Output of a DFT surrogate for known or invented materials:

We ran ML-r2SCAN meta-GGA on Ti₂Rh₁₂W₅ in R3̄m, #166 and found that its estimated Eg^SOC is 0.00 eV.
When Sr4BiSbWO11 in Amm2 is calculated with ML-r²SCAN shifted to the HSE06 gap, the refractive index n (λ = 589 nm) is 2.11.
We ran ML-HSE06 hybrid DFT on KCoSi2O6 in C2/c and found that its reflectance R (hν < Eg) is 0.087.
When NiAu₄Zn₃ in I4/mmm, #139 is calculated with ML-r2SCAN meta-GGA, the transverse elastic wave velocity vt is 1.47 km s⁻¹.
We ran ML-r²SCAN and HSE06 on LiGdCr₂O₈ in P1̄, #2 and found that its optical index n is 1.94.
When La₂TiVN₅ in Cmc2₁, #36 is calculated with ML-r²SCAN shifted to the HSE06 gap, the refractive index n (λ = 589 nm) is 3.31.
We ran ML-r2SCAN meta-GGA on Sr₃Sc₂TeO₉ in P6₃mc, #186 (at a temperature of 300 K) and found that its median τph (heat carriers) is 1.16 ps.
We ran ML-r²SCAN+rVV10 on Ag₂SnBrCl₅ in I4mm, #107 and found that its hole density-of-states effective mass is 4.7 mₑ.
When Sb2O3 in Pbcn is calculated with ML-r²SCAN+U shifted to the HSE06 gap, the α_dir(589 nm) is 0.0 per μm.
We ran ML-r2SCAN meta-GGA on SrCaZnAsSb in Cmc2₁, #36 and found that its E_ZPE is 24.1 meV/atom.
When Co₂Ni₉As in Amm2, #38 is calculated with ML-r2SCAN meta-GGA, the small-sphere absorption in water over the 400–700 nm range is 14.2 μm²/μm³.
We ran ML-r2SCAN meta-GGA on Ba₄SiN₄ in P4₂/nmc, #137 and found that its r2SCAN gap without SOC is 0.74 eV.